Machine-learning estimates, not calculations

We ran ML-predicted DFT (r2SCAN) on Li migration by the vacancy mechanism in SiC (P63mc) (4H, on C's site, paired with a vacancy of C, charge +1) and found that its migration barrier is 4.33 eV.
When titanium interstitial migration in ordered crystalline InGaZnO<sub>4</sub> (triply positive) is calculated with ML-estimated hybrid DFT (HSE06), the migration barrier is 1.37 eV.
We ran ML-predicted DFT (r2SCAN) on I migration by the vacancy mechanism in ZrO2 (P21/c) (monoclinic, on O's site, paired with a vacancy of O, charge -1) and found that its migration barrier is 3.13 eV.
We ran ML-predicted hybrid DFT (HSE06) on Se migration by the interstitial mechanism in AlAs (F-43m) (zinc-blende, charge 0) and found that its migration barrier is 1.2 eV.
We ran ML-hybrid DFT (HSE06) on the indium–vacancy pair moving on the hafnium sublattice in polar orthorhombic HfO<sub>2</sub> (net charge -5) and found that its migration barrier is 2.42 eV.
When Sn migration by the interstitial mechanism in Si (Fd-3m) (diamond-cubic, charge -1) is calculated with ML-estimated DFT (r2SCAN), the migration barrier is 0.79 eV.
When manganese interstitial migration in ordered zinc-blende Si<sub>0.5</sub>Ge<sub>0.5</sub> (doubly positive) is calculated with ML-predicted DFT (r2SCAN), the migration barrier is 0.73 eV.
We ran surrogate DFT (r2SCAN) on molybdenum interstitial migration in anatase TiO<sub>2</sub> (doubly positive) and found that its migration barrier is 1.46 eV.
We ran surrogate DFT (r2SCAN) on As migration by the vacancy mechanism in ZnSe (F-43m) (zinc-blende, on Se's site, paired with a vacancy of Se, charge +1) and found that its migration barrier is 1.73 eV.
When boron interstitial migration in zircon-type HfSiO<sub>4</sub> (singly positive) is calculated with ML-predicted DFT (r2SCAN), the migration barrier is 1.33 eV.
We ran ML-DFT (r2SCAN) on carbon interstitial migration in wurtzite AlN (net charge +4) and found that its migration barrier is 1.88 eV.
We ran ML-predicted DFT (r2SCAN) on titanium interstitial migration in wurtzite ZnO (net charge +4) and found that its migration barrier is 1.47 eV.
We ran ML-DFT (r2SCAN) on molybdenum interstitial migration in bixbyite In<sub>2</sub>O<sub>3</sub> (net charge +4) and found that its migration barrier is 1.73 eV.
When potassium interstitial migration in zinc-blende BN (singly positive) is calculated with ML-estimated DFT (r2SCAN), the migration barrier is 1.68 eV.
When O migration by the interstitial mechanism in GaN (P63mc) (wurtzite, charge -2) is calculated with ML-estimated DFT (r2SCAN), the migration barrier is 1.6 eV.
When nitrogen interstitial migration in α-quartz SiO<sub>2</sub> (net charge 0) is calculated with estimated DFT (r2SCAN), the migration barrier is 1.33 eV.